# Values estimated by a neural network (not simulated directly)

Task: estimate the ML-r²SCAN result for a (101)-oriented surface of Sc₂IrPdAl₄ (Amm2, orthorhombic).
Answer: workfunction 3.75 eV

Task: estimate the ML-r²SCAN result for a (201)-oriented surface of Y₂Ni₂Al (P4/mbm, tetragonal).
Answer: workfunction 3.46 eV

Task: estimate the ML-r²SCAN result for a (104)-oriented surface of Nb₅Fe₂Co₃Ge₆ (P4₁2₁2, tetragonal).
Answer: workfunction 4.47 eV

Q: What does ML-r²SCAN give for a (100)-oriented surface of Ni₃RuSb₃ (P2₁/c, monoclinic)?
A: The workfunction is 4.67 eV.

Task: estimate the ML-r²SCAN result for a (0001)-oriented surface of ZnZr₄P₃ (P6₃/mmc, hexagonal).
Answer: workfunction 4.17 eV

Task: estimate the ML-r²SCAN result for the (01-15) surface of Ti2Zn3Ni7Ge8Pd2 (R-3m).
Answer: workfunction 4.56 eV

Q: What does ML-r²SCAN give for a (010)-oriented surface of La₃Au₄Zn₇ (C2/m, monoclinic)?
A: The workfunction is 3.66 eV.

Q: What does ML-r²SCAN give for a (0001)-oriented surface of Ca₅Sm₂Rh (R3̄m, rhombohedral)?
A: The workfunction is 2.82 eV.